formula & symmetry & method & transverse elastic wave velocity v$_t$ [km/s] \\
\hline
ScGaTeO$_6$ & P-31c, No. 163 & ML-r²SCAN & 4.06 \\
YZrAsP & P4/mmm & ML-r²SCAN & 3.59 \\